Estimates for ideal, clean interfaces

crystal & theory & remark & work per unit area to separate the interface into two free surfaces [J/m2] \\
\hline
hexagonal Cr$_{2}$AlC(0001)/orthorhombic CdP$_{2}$(010) & ML-estimated r2SCAN+rVV10 & this method failed a lab check: work of separation & 2.84 \\
orthorhombic InGaN$_{2}$(100) [wurtzite (11-20)]/ReO3-type ScF$_{3}$(100) & ML-estimated r2SCAN+rVV10 & - & 1.48 \\